Estimated by a model fitted to DFT

- film of Ti5Si3 (10-10) on Ti5Te4 (100): ML-predicted r²SCAN+rVV10 separation work 1.72 J m-2
- film of TmAu (110) on Ni3S2 (01-12): ML-predicted r²SCAN+rVV10 separation work 2.9 J m-2
- film of YbIn (110) on Mo3Ga (100): ML-predicted r²SCAN+rVV10 separation work 2.8 J m-2
- Pm-3m ThTe(111) on Pm-3m NdHg(111): ML-predicted r²SCAN+rVV10 separation work 2.32 J m-2
- Sr (001) bonded to CoSi2 (111) (fluorite type): ML-predicted r²SCAN+rVV10 (remark: this method has passed no lab check, and failed one on pairs that react) ideal work of separation (W_sep) 2.04 J m-2
- P6/mmm YbSi2(11-20) on P42/mnm IrO2(101): ML-predicted r²SCAN+rVV10 separation work 3.24 J m-2
- film of Pd4Se (100) on CsS (101): ML-predicted r²SCAN+rVV10 (remark: this method failed a lab check: work of separation) separation work 1.29 J m-2
- Fm-3m RbCl(100) on F-43m ScPtSb(100): ML-predicted r²SCAN+rVV10 separation work 0.53 J m-2
- film of Ti3AlC (100) on TaMoN (001): ML-predicted r²SCAN+rVV10 separation work 4.48 J m-2
- film of LaPb3 (110) on Ni2Si (100): ML-predicted r²SCAN+rVV10 separation work 2.42 J m-2
- Pm-3m MgAg(111) on P6/mmm YSi2(11-20): ML-predicted r²SCAN+rVV10 separation work 1.78 J m-2
- R-3m PdCoO2(0001) on P6/mmm LaGa2(0001): ML-predicted r²SCAN+rVV10 separation work 5.21 J m-2
- film of CuS2 (110) on NaCl (100): ML-predicted r²SCAN+rVV10 (remark: this method failed a lab check: work of separation) separation work 0.23 J m-2
- film of SrPd2 (100) on PaIr3 (100): ML-predicted r²SCAN+rVV10 separation work 3.32 J m-2
- film of Cu2SnTe3 (121) on CsCuO (110): ML-predicted r²SCAN+rVV10 (remark: this method failed a lab check: work of separation) separation work 0.48 J m-2
- Im-3m Nb(111) on R-3m Bi(01-15): ML-predicted r²SCAN+rVV10 separation work 2.65 J m-2
- film of Ta2C (10-10) on hexagonal Co (0001): ML-predicted r²SCAN+rVV10 separation work 5.2 J m-2
- Bi(0001) on RuO2(110) (rutile structure): ML-predicted r²SCAN+rVV10 (remark: this method has passed no lab check, and failed one on pairs that react) ideal work of separation (W_sep) 0.91 J m-2
- I4/mcm Hf2Ge(211) on P4/mmm MnPt(110): ML-predicted r²SCAN+rVV10 separation work 3.75 J m-2
- film of Sb2Se3 (100) on ThNiSn (110): ML-predicted r²SCAN+rVV10 separation work 1.68 J m-2
- Pna21 MgSiN2(100) on Pnna BiTaO4(110): ML-predicted r²SCAN+rVV10 separation work 2.49 J m-2
- film of Pt3Te4 (0001) on Y2C (0001): ML-predicted r²SCAN+rVV10 separation work 2.16 J m-2
- film of Ni3N (0001) on NaErS2 (0001): ML-predicted r²SCAN+rVV10 (remark: this method failed a lab check: work of separation) separation work 0.58 J m-2
- film of HoTe (100) on hexagonal GaN (10-10): ML-predicted r²SCAN+rVV10 (remark: this method failed a lab check: work of separation) separation work 1.37 J m-2
- film of ZrTe (10-11) on GaGeTe (0001): ML-predicted r²SCAN+rVV10 (remark: this method failed a lab check: work of separation) separation work 0.89 J m-2
- film of Sb2S3 (100) on Sb2Te3 (0001): ML-predicted r²SCAN+rVV10 separation work 0.22 J m-2
- film of Cu (111) on cubic LaAlO3 (110): ML-predicted r²SCAN+rVV10 (remark: this method failed a lab check: work of separation) separation work 1.12 J m-2
- film of Sb2TeSe2 (0001) on tetragonal HfO2 (100): ML-predicted r²SCAN+rVV10 separation work 0.47 J m-2
- film of Be (10-11) on Pd7Se4 (110): ML-predicted r²SCAN+rVV10 separation work 3.01 J m-2
- film of NbB (010) on rhombohedral CuAlO2 (01-12): ML-predicted r²SCAN+rVV10 (remark: this method failed a lab check: work of separation) separation work 1.87 J m-2
- film of MnSb (10-10) on Zr (0001): ML-predicted r²SCAN+rVV10 separation work 2.8 J m-2
- Pmn21 Cu2HgSiSe4(110) on Pmc21 AlGaN2(010) [wurtzite (10-10)]: ML-predicted r²SCAN+rVV10 separation work 0.75 J m-2